compound  method  remark  zero-frequency dielectric constant
amorphous Al41Hf40Si19 oxide  ML-r²SCAN  a learned potential made the glass  11.2
a-Se0.79Te0.11As0.1  ML-r²SCAN  a learned potential made the glass  11.8